MnTi2O4 [Pnnm], Al on Ti's site by ML-r²SCAN with HSE06 band edges (remark: further charges may be stable) → transition level ε(0/-1) measured from the VBM 0.74 eV
lutetium indium oxide Lu$_5$InO$_9$ [P$\bar{1}$, #2], O$_{In}$ by ML-HSE (remark: further charges may be stable) → transition level ε(0/-1) measured from the VBM 1.73 eV